Machine-learning estimates, not calculations

* I4/mcm CoSn2(101) on Pm-3m MgAg(111): ML-predicted r2SCAN+rVV10 work of separation (WoS) 1.68 J m-2